Estimates, from a fitted model

# ML-estimated electrical resistivity [μΩ cm]; ML-estimated Young modulus [GPa]; ML-estimated average volume per atom [Å³]
YbSi2Au2: 28.7, 115, 18.25
Zn$_{0.8}$Sn$_{0.2}$: 12.8, 60, 17.48
LaZn$_2$Ir$_2$: 34.2, 102, 18.63
Ca$_{0.94}$Eu$_{0.06}$Si: 141, 88, 24.3